Values estimated by a neural network for known or invented materials

ML-r2SCAN with HSE06's shift run on non-crystalline Zr₂₇.₄Si₃.₆Ta₂O₆₇ (remark: a learned potential made the glass; this method failed a lab check) finished: estimated Tauc gap = 5.09 eV
ML-r2SCAN with HSE06's shift run on non-crystalline Bi₃₄.₇Ca₉.₈O₄₂.₇N₁₂.₈ (remark: a learned potential made the glass; this method failed a lab check) finished: estimated Tauc gap = 2.47 eV
ML-r2SCAN with HSE06's shift run on amorphous Al55Zr32Mg13 oxide (remark: a learned potential made the glass; this method failed a lab check) finished: estimated Tauc gap = 5.50 eV
ML-r2SCAN with HSE06's shift run on non-crystalline Y₃₄.₄Sr₇O₅₈.₆ (remark: a learned potential made the glass; this method failed a lab check) finished: estimated Tauc gap = 4.96 eV
ML-r2SCAN with HSE06's shift run on non-crystalline Si₂₆.₆B₈.₉O₆₀.₇N₃.₉ (remark: a learned potential made the glass; this method failed a lab check) finished: estimated Tauc gap = 6.99 eV
ML-r2SCAN with HSE06's shift run on non-crystalline Al₂₅.₃Y₈.₂Hf₅.₄O₆₁.₁ (remark: a learned potential made the glass; this method failed a lab check) finished: estimated Tauc gap = 5.87 eV
ML-r2SCAN with HSE06's shift run on amorphous Se61Ga39 oxide (remark: a learned potential made the glass; this method failed a lab check) finished: estimated Tauc gap = 4.52 eV
ML-r2SCAN with HSE06's shift run on amorphous Ge15Te61Se24 (remark: a learned potential made the glass; this method failed a lab check) finished: estimated Tauc gap = 0.76 eV
ML-r2SCAN with HSE06's shift run on amorphous Hf56Sc34Fe10 oxynitride with 31% N (remark: a learned potential made the glass; this method failed a lab check) finished: estimated Tauc gap = 3.45 eV
ML-r2SCAN with HSE06's shift run on non-crystalline germanium-silicon-tellurium (7 at.% Ge, 10 at.% Si and 83 at.% Te) (remark: a learned potential made the glass; this method failed a lab check) finished: estimated Tauc gap = 0.67 eV
ML-r2SCAN with HSE06's shift run on non-crystalline P₉.₇Si₉.₃Zn₈.₃Zr₇.₂O₆₅.₅ (remark: a learned potential made the glass; this method failed a lab check) finished: estimated Tauc gap = 5.73 eV
ML-r2SCAN with HSE06's shift run on non-crystalline zirconium-arsenic-tellurium (17 at.% Zr, 34 at.% As and 49 at.% Te) (remark: a learned potential made the glass; this method failed a lab check) finished: estimated Tauc gap = 0.90 eV
ML-r2SCAN with HSE06's shift run on melt-quenched amorphous Ta2O5–WO3 (38.9 mol% Ta2O5, 61.1 mol% WO3) (remark: a learned potential made the glass; this method failed a lab check) finished: estimated Tauc gap = 4.12 eV
ML-r2SCAN with HSE06's shift run on non-crystalline Hf₁₅.₂Zr₁₂.₄Sc₆.₉O₆₅.₅ (remark: a learned potential made the glass; this method failed a lab check) finished: estimated Tauc gap = 5.25 eV
ML-r2SCAN with HSE06's shift run on amorphous Mg74Si26 oxide (remark: a learned potential made the glass; this method failed a lab check) finished: estimated Tauc gap = 5.10 eV
ML-r2SCAN with HSE06's shift run on amorphous Hf42Pt30Zr28 oxide (remark: a learned potential made the glass; this method failed a lab check) finished: estimated Tauc gap = 4.16 eV